Neural-network predictions for real and hypothetical materials (not simulated directly)

We ran ML-r2SCAN on Al7Ir2S2 (Imm2) and found that its plasma frequency is 3.05 eV.

When Pt$_2$GeSb$_2$ (#2) is calculated with ML-r2SCAN, the plasma frequency is 4.05 eV.

When Cd$_5$PdS$_8$ (#216) is calculated with ML-r2SCAN, the plasma frequency is 1.69 eV.

We ran ML-r2SCAN on Cr$_2$ZnV (#11) and found that its plasma frequency is 2.34 eV.

When Y$_4$Sc$_6$As$_5$Pd$_{40}$ (#99) is calculated with ML-r2SCAN, the plasma frequency is 2.89 eV.

We ran ML-r²SCAN+rVV10 on NbTiCSe$_2$ (#156) and found that its plasma frequency is 3.24 eV.

When CaFeCuGe$_2$ (#119) is calculated with ML-r2SCAN, the plasma frequency is 2.64 eV.

When In$_4$FeP (#124) is calculated with ML-r2SCAN, the plasma frequency is 3.22 eV.

We ran ML-r²SCAN+rVV10 on La4GaSn5Bi2Te12 (P-4m2) and found that its plasma frequency is 3.21 eV.

We ran ML-r2SCAN on Fe$_4$Ir$_3$Rh (#107) and found that its plasma frequency is 3.56 eV.

We ran ML-r2SCAN on HfFe$_2$Si$_2$ (#139) and found that its plasma frequency is 3.48 eV.

We ran ML-r2SCAN on Sc$_9$IrPd$_2$Rh$_4$Au (#12) and found that its plasma frequency is 4.51 eV.

When ZrCoNiAl (#216) is calculated with ML-r2SCAN, the plasma frequency is 2.71 eV.

We ran ML-r2SCAN on La$_3$Rh (#63) and found that its plasma frequency is 2.62 eV.

We ran ML-r2SCAN on V$_2$ZnInIr$_2$Rh$_2$ (#160) and found that its plasma frequency is 2.24 eV.

We ran ML-r2SCAN on PtPd$_3$Ge$_4$ (#6) and found that its plasma frequency is 4.70 eV.

When HoB$_2$PtN (#62) is calculated with ML-r²SCAN, from the Fermi surface, the ⟨ω$_p$⟩ is 4.04 eV.

When Ti$_5$Al$_{10}$Si$_2$Ge$_4$ (#156) is calculated with ML-r2SCAN, the plasma frequency is 3.10 eV.

We ran ML-r2SCAN on MnCu$_3$Au$_4$ (#51) and found that its plasma frequency is 5.87 eV.

When CaAlZn$_4$Ga$_2$ (#33) is calculated with ML-r2SCAN, the plasma frequency is 4.52 eV.

We ran ML-r2SCAN on Ru$_2$SbSn (#139) and found that its plasma frequency is 5.09 eV.

We ran ML-r2SCAN on Sc$_4$K$_2$Rh (#166) and found that its plasma frequency is 1.92 eV.

We ran ML-r2SCAN on TcAu$_2$Tl$_5$ (#2) and found that its plasma frequency is 3.06 eV.

We ran ML-r2SCAN on YCuZn (#189) and found that its plasma frequency is 4.35 eV.